| Formula | Functional | Remark | Result |
|---|---|---|---|
| Ga0.125Al0.875As/Al0.4375In0.5625P heterostructure, pseudomorphic on GaAs(001) | ML-HSE06 with spin–orbit coupling | this method failed a lab check | VBO (Al0.875Ga0.125As − In0.5625Al0.4375P) 0.23 eV |
| Zn0.4375Hg0.5625Se/Ga0.125In0.875Sb heterostructure, pseudomorphic on In0.4375Ga0.5625Sb(001) | ML-HSE06 with spin–orbit coupling | this method failed a lab check | VBO (Hg0.5625Zn0.4375Se − In0.875Ga0.125Sb) -0.79 eV |